Estimates, from a fitted model

ML-estimated volume per atom [Å³ per atom]
MoO10S2V2 | 12.8
NOsPYb | 14.7
NaAl3Se8O21 | 13.8
Ge2K4O15Sb2Zr2 | 14.5
NaSbPO4F | 14.0
CoErS3Sr | 21
Cu9RuZn2 | 12.3
EuSn2 | 28
La5MgO7Te5Ti2 | 21
triclinic B7Br2CdH4S3 (space group P-1) | 16.1
hexagonal Zr3.75Y1.25Sb3 (space group P63/mcm) | 23
La2Hf2S2O5 | 17.2
Ir3Pt5Sn | 15.1
K4SnTe4 | 41
AlCl7H6N4 | 16.7
As2Pt5 | 15.7
I5LiYb2 | 36
Na4O10P2Ta | 12.7
H10MnBa3P2F2O | 13.8
YbZn11 | 16.0
BrLiMn3O9S2 | 13.3
BKNa2O2 | 15.6
monoclinic As4O12RbTb (space group P21/c) | 15.0
Cs2O3Sn | 22
GeNa4S4 | 23
CdC5PH3I2Cl2 | 20
NaCs3(IrO3)2 | 18.9
Mg23NY6 | 24
Ga2LiN5O16 | 12.8
CsSc2Ag3Te5 | 29
ErInLi | 23
Cl7DyGe | 29